Output of a DFT surrogate for materials that may not exist (not calculations)

At the ML-r²SCAN level, the In_Sc + Sc_In antisite pair in InFe2Sc (No. 225) (charge: 0) shows a defect formation energy E_form of a closely spaced antisite pair of 0.59 eV.

According to ML-r²SCAN, P and O on each other's sites in Al11O15P (P1) (charge: 0) has a defect formation energy E_form of a closely spaced antisite pair of 3.66 eV.

At the ML-r²SCAN level, Pb and Cd on each other's sites in Pb2Cd3O7 (Cmc21) (charge: 0) shows a defect formation energy E_form of a closely spaced antisite pair of 0.36 eV.

At the ML-r2SCAN+rVV10 level, N and O on each other's sites in C4H8N2O3 (P21/c) (charge: 0) shows a defect formation energy E_form of a closely spaced antisite pair of 1.68 eV.